Surrogate-model predictions

Os(0001) [P6_3/mmc] covered by Th(111) [Fm-3m] was studied in ML-r2SCAN+rVV10, where its separation work equals 4.29 J/m².